Rough figures, taken from calculations and perturbed at random

The 1NN complex of the V_O defect with the Hf-on-Al substitution in rhombohedral LaAlO3 was studied in approximate HSE06, where its reaction energy gain for Hf_Al(+1) + v_O(0) → Hf_Al–v_O(+1) equals 0.41 eV. The B_Ge-V_Ge pair in germanium was studied in approximate HSE06, where its binding energy (attraction positive) for B_Ge(-1) + v_Ge(0) → B_Ge–v_Ge(-1) equals 0.05 eV. Within approximate HSE06, interstitial O next to interstitial O in HfO2 (space group Pca21) (remark: O_i–O_i(-4) may not be converged) is found to have an association energy for O_i(-2) + O_i(-2) → O_i–O_i(-4) of 0.31 eV. The O_C-O_i pair in 4H-SiC was studied in approximate HSE06, where its fixed-charge binding energy for O_C(0) + O_i(0) → O_C–O_i(0) equals 5.11 eV.